Hg₂As₂O₇·2H₂O in P1̄, promethium atom occupying a mercury lattice site by ML-r2SCAN with HSE06 band edges (remark: further charges may be stable; 4f levels left out) => charge-state transition level (+1/0) referenced to the VBM 3.1 eV
W3PoTe12O48 in P-1, interstitial Po by ML-r2SCAN with HSE06 band edges (remark: further charges may be stable) => charge-state transition level (+1/0) referenced to the VBM 2.8 eV